formula  functional  electron barrier [eV]
RuAl (110) on top of CuAlO<sub>2</sub> (01−12)  ML-r²SCAN+rVV10 with HSE06 band edges  1.9
Ce (111) on top of Hf-terminated SrHfO<sub>3</sub> (101)  ML-r²SCAN+rVV10 with HSE06 band edges  1.4
RuAl (110) on top of Sr-terminated SrSnO<sub>3</sub> (010)  ML-r²SCAN+rVV10 with HSE06 band edges  0.2
Li(110) on Al2O3(100) (β-gallia structure)  ML-r²SCAN+rVV10 with HSE06 band edges  1.2
Na(110) on ZrO2(001) (baddeleyite structure)  ML-r²SCAN+rVV10 with HSE06 band edges  0.5
Ag (001) on top of LiCl (110)  ML-r²SCAN+rVV10 with HSE06 band edges  3.7
Bi (0001) on top of NaTaO<sub>3</sub> (120)  ML-r²SCAN+rVV10 with HSE06 band edges  0.2
Bi (0001) on top of Sr-terminated SrHfO<sub>3</sub> (101)  ML-r²SCAN+rVV10 with HSE06 band edges  3.5
Cu(001) on YF3(010) (β-YF3 structure)  ML-r²SCAN+rVV10 with HSE06 band edges  3.7
Ir (001) on top of KBr (001)  ML-r²SCAN+rVV10 with HSE06 band edges  2.6
Pd (111) on top of BiOCl (001)  ML-r²SCAN+rVV10 with HSE06 band edges  0.2
Ni(001) on WO3(010) (monoclinic tungsten trioxide structure)  ML-r²SCAN+rVV10 with HSE06 band edges  0.0
Pd (111) on top of Hf-terminated SrHfO<sub>3</sub> (010)  ML-r²SCAN+rVV10 with HSE06 band edges  3.2
Cr (110) on top of corundum-type Ga<sub>2</sub>O<sub>3</sub> (0001)  ML-r²SCAN+rVV10 with HSE06 band edges  1.0
Ag (111) on top of BeAl<sub>2</sub>O<sub>4</sub> (101)  ML-r²SCAN+rVV10 with HSE06 band edges  4.8
Rh(001) on SrF2(111) (fluorite structure)  ML-r²SCAN+rVV10 with HSE06 band edges  3.8
Sn (100) on top of ScPO<sub>4</sub> (100)  ML-r²SCAN+rVV10 with HSE06 band edges  2.0
Ir(111) on YTaO4(010) (M′-fergusonite structure)  ML-r²SCAN+rVV10 with HSE06 band edges  1.6
TiN(001) on ZrO2(−111) (baddeleyite structure)  ML-r²SCAN+rVV10 with HSE06 band edges  0.9
TiAl (101) on top of polar orthorhombic hafnia-type HfO<sub>2</sub> (210)  ML-r²SCAN+rVV10 with HSE06 band edges  1.8
Pd (111) on top of BeO (10−10)  ML-r²SCAN+rVV10 with HSE06 band edges  5.9
Ga (010) on top of polar orthorhombic hafnia-type HfO<sub>2</sub> (100)  ML-r²SCAN+rVV10 with HSE06 band edges  1.8
Cu (001) on top of SrF<sub>2</sub> (110)  ML-r²SCAN+rVV10 with HSE06 band edges  3.8
Ru (0001) on top of CaF<sub>2</sub> (110)  ML-r²SCAN+rVV10 with HSE06 band edges  4.3